Machine-learning estimates, not calculations

Pmc21 AlInN2(010) [wurtzite (10-10)] on P2/c InTaO4(010) | surrogate r2SCAN+rVV10 | W_sep: 2.31 J m-2
hexagonal Co (0001) on top of BaCu₂Se₂ (100) | surrogate r2SCAN+rVV10 (remark: this method failed a lab check: work of separation) | W_sep: 2.13 J m-2